Machine-learning estimates, not calculations

With ML-hybrid DFT (HSE06), we obtain for a nearest-neighbor As_O–Li_Hf pair in monoclinic HfO₂ (remark: shallow levels aren't counted) a (2-/3-) level relative to the valence band maximum of 3.51 eV.